According to ML-r2SCAN meta-GGA, a (010) slab of AsGeIrSe₃ (Cmcm, orthorhombic) has a work function of 4.99 eV.
At the ML-HSE06 hybrid DFT level, K₂TiO₂(NH₂)₂ (P2₁/c, monoclinic) shows an electronic permittivity of 2.76.
According to ML-RPBE, a (001) slab of ZnZrIn (P4/nmm, tetragonal) has an adsorption energy of CO by RPBE of -0.39 eV.
At the ML-r2SCAN+D4 level, the (10-14) surface of LuBr3 (R-3c) shows a surface energy of 0.28 J/m2.
According to ML-r2SCAN+rVV10, HgGa₂Se₂ (R3̄m, rhombohedral) has a shear modulus of 13.9 GPa.
According to ML-r2SCAN meta-GGA, a (110) slab of Lu₆Si₄O₁₇ (Pbam, orthorhombic) (from the bulk band edges) has an ionization energy of 7.04 eV.
According to ML-r2SCAN meta-GGA, W-C glass (9 at.% C, balance W, 2.257 g/cc) (remark: a learned potential made the glass) has a static dielectric constant of 16.9.
At the ML-HSE06 + spin-orbit coupling level, the In₀.₄₃₇₅Ga₀.₅₆₂₅As/Al₀.₅Ga₀.₅As₀.₅Sb₀.₅ interface on InP(001) (remark: this method failed a lab check) shows an electron barrier from the first layer into the second of 0.95 eV.
At the ML-r2SCAN meta-GGA level, Y3VB7 (Cmcm) shows a plasma frequency of 1.93 eV.
According to ML-r2SCAN+rVV10 with HSE06 band edges, Ca on Hg's site in Mg10Zn2Cd3Hg5S20 (C2/c) (remark: further charges may be stable) has a transition level above valence band (+1/0) of 0.16 eV.
According to ML-HSE06 + spin-orbit coupling, the Ge/InP interface on GaAs₀.₄₃₇₅P₀.₅₆₂₅(001) (remark: this method failed a lab check) has an electron barrier from the first layer into the second of -0.17 eV.
At the ML-HSE06 hybrid DFT level, C₃H₉ClN₄O₇ (P1̄, triclinic) shows a predicted band gap of 4.84 eV.
At the ML-DFT (PBEsol) level, Ga2SiSnRuRh (P6/mmm) shows a phonon-limited resistivity at 300 K of 25.5 μΩ cm.
At the ML-r2SCAN with HSE06's shift level, Al₄₂.₃O₄₆.₂N₁₁.₅ glass (remark: a learned potential made the glass; this method failed a lab check) shows a predicted Tauc gap of 4.75 eV.
At the ML-r2SCAN with HSE06's shift level, amorphous Al38Hf31Mo31 oxide (remark: a learned potential made the glass; this method failed a lab check) shows a predicted Tauc gap of 4.02 eV.
At the ML-r2SCAN+D4 level, La₂SI₂ (R3̄m, rhombohedral) shows a bulk modulus of 23.3 GPa.
According to ML-GW (G0W0@r2SCAN), ZnSnO3 (R-3c) has a predicted band gap of 3.56 eV.
At the ML model of the study of adsorption in HSE06+D4 (starting from r2SCAN's structures) level, a (201) slab of Mg₃Cu₆Pd₄Pt₂₄ (Pmna, orthorhombic) shows an adsorption energy of H by HSE06+D4 of -0.86 eV.
At the ML-r2SCAN+rVV10 with HSE06 band edges level, HfSiO₄(100) (I4₁/amd) with a Ge₂As₂Te₅(0001) (P3̄m1) overlayer shows a valence offset (film less substrate) of 4.24 eV.
According to ML-HSE06 hybrid DFT, mercuric sulfide (P6₄22, hexagonal) has an electronic permittivity of 7.02.
At the ML-r2SCAN meta-GGA level, Ni4CuAl3 (P4/mmm) shows a formation energy of -0.51 eV/atom.
At the ML-r2SCAN+rVV10 level, Lu₃Te₄ (2L) (remark: this method failed a lab check) shows a work of separation of 0.305 J/m².
According to ML-r2SCAN+rVV10, silicon hafnium aluminum oxide glass (Si₀.₆₉Hf₀.₂Al₀.₁₁O₁.₉₄₅) (remark: a learned potential made the glass) has a formation energy of -3.11 eV/atom.
According to ML-r2SCAN meta-GGA, Sr3Be3Zn3Si6N14 (Cm) has a mean electron effective mass of 0.56 m_e.